Estimated by a model fitted to DFT

WSe2 in P63/mmc, mobile interstitial Zr, q = +4, bulk 2H by estimated r2SCAN -> hopping barrier for long-range diffusion 1.59 eV
ZnS in F-43m, N_S–V_S complex in charge state +1, zinc-blende by ML-estimated HSE06 -> long-range migration barrier 2.02 eV
SnO in P4/nmm, diffusing Hf interstitials [+4], tetragonal by estimated HSE06 -> migration barrier 1.25 eV
orthorhombic YF3, Sb_int in the +3 charge state by ML-estimated r2SCAN -> diffusion barrier 1.64 eV
ZnO in P63mc, migration of interstitial Lu, wurtzite, charge +3 by estimated HSE06 -> hopping barrier for long-range diffusion 1.18 eV
GeO2, Mo on interstitial sites with charge +6, rutile by ML-predicted r2SCAN -> migration barrier 1.73 eV
bixbyite Sc2O3, interstitial Ta in charge state +1 by ML-predicted r2SCAN -> migration barrier 2.22 eV
HfO2 in Pca21, In_i in charge state +3, polar orthorhombic by ML-r2SCAN -> migration energy 2.09 eV